Within ML-HSE06, Sr on Ag's site in AgMg2InS4 (I-42m) (remark: further charges may be stable) is found to have a transition level ε(+1/0) measured from the VBM of 2.76 eV.
Within ML-r²SCAN+rVV10, Ta2N (P42/mnm) is found to have a predicted band gap of 0.00 eV.
Within ML-r2SCAN, BiTaO4 (Pbcm) (remark: without LO-TO splitting) is found to have a highest phonon wavenumber at q = 0 (without LO–TO splitting) of 874 1/cm.
Within ML-r2SCAN, Ru4Pd4Pt (I4/mmm) is found to have a Drude plasma frequency of 5.09 eV.
Zn on Cd2SeTe(001) was studied in ML-r2SCAN, where its interface energy equals 0.39 J m-2.
Within ML-r2SCAN, a (210) slab of Ga4SiS4 (No. 205) (from the bulk band edges) is found to have an ionization potential of 6.29 eV.
Within ML-HSE06 + SOC, the InxAl1−xAs (x = 0.6875)/In0.125Al0.3125Ga0.5625As heterojunction, strained to GaP (001) (remark: this method failed a lab check) is found to have an E_v(In0.6875Al0.3125As) - E_v(In0.125Al0.3125Ga0.5625As) of 0.20 eV.
Within ML-HSE06 + SOC, the HgxZn1−xS (x = 0.5)/In0.25Al0.125Ga0.625P heterojunction, strained to InP (110) (remark: this method failed a lab check) is found to have an E_c(In0.25Al0.125Ga0.625P) - E_c(Hg0.5Zn0.5S) of 0.70 eV.